PbCo7F16 (lead cobalt fluoride) (space group I422, #97)
functional: ML-r2SCAN+U and HSE06
static dielectric constant: 9.4

Rb4OCl2 (space group P213, #198)
functional: ML-r2SCAN
static dielectric constant: 7.8

Fr2PuBr6 (space group P-3m1)
functional: ML-r2SCAN+rVV10 and HSE06
static dielectric constant: 6.6

Sr5Y6O14 (strontium yttrium oxide) (space group Fdd2, #43)
functional: ML-HSE06
static dielectric constant: 16.7